ML estimates for real and hypothetical materials

formula; method; remark; reversible work per unit area to separate the interface into two free surfaces [J/m^2]
Mg(0001)/YVO4(110) interface; ML-r²SCAN+rVV10; this method failed a lab check; 0.91
Mg(0001)/SrO(001) interface; ML-r²SCAN+rVV10; this method failed a lab check; 0.61
TiAl(101)/CaF2(111) interface; ML-r²SCAN+rVV10; this method failed a lab check; 0.53
AgMg(110) on VB(111) (CrB structure); ML-r²SCAN+rVV10; this method failed a lab check; 2.59